Compound & Symmetry & Theory & m$_{e}$* [m_0] \\
\hline
LaBiO2S & P3m1 & ML-DFT (r2SCAN) & 0.7 \\
Lu$_{2}$MgNiO$_{6}$ & P2$_{1}$/c, no. 14 & ML-DFT (r2SCAN) & 3 \\
holmium cobaltite & Pnma, no. 62 & ML-r2SCAN+U & 1.4 \\
Dy2NCl3 & C2/m & ML-DFT (r2SCAN) & 1.5 \\
Rb$_{2}$Mn$_{3}$AgBr$_{7}$Cl$_{6}$ & Pc, no. 7 & ML-r2SCAN+U+rVV10 & 2.5 \\
LiBa$_{4}$Sb$_{3}$O$_{12}$ & Pm, no. 6 & ML-DFT (r2SCAN) & 0.5 \\
CsAuCl$_{6}$ & P$\bar{1}$, no. 2 & ML-r2SCAN+rVV10 & 3 \\
Na2ZnSnCl6 & R3 & ML-r2SCAN+U+rVV10 & 1.1 \\
C$_{5}$H$_{6}$Br$_{2}$Sn$_{2}$O$_{2}$ & Pnma, no. 62 & ML-r2SCAN+rVV10 & 1.9 \\
NaLi$_{2}$Np$_{3}$Se$_{6}$ & C2/m, no. 12 & ML-DFT (r2SCAN) & 0.4 \\
Ga$_{3}$Fe$_{2}$Cu$_{6}$BS$_{12}$ & P$\bar{1}$, no. 2 & ML-DFT (r2SCAN) & 12 \\
Sc$_{5}$Ta$_{2}$Sn$_{4}$P$_{3}$Pt$_{7}$ & Cc, no. 9 & ML-DFT (r2SCAN) & 0.9 \\
Sr3AlBi3 & Cmce & ML-r2SCAN+rVV10 & 0.4 \\
LiTl2Rh3F12 & R-3m & ML-DFT (r2SCAN) & 5 \\
Nd$_{5}$MgRe$_{3}$O$_{16}$ & P$\bar{1}$, no. 2 & ML-DFT (r2SCAN) & 9 \\
Ag$_{2}$ZrTeO$_{6}$ & R$\bar{3}$, no. 148 & ML-DFT (r2SCAN) & 0.4 \\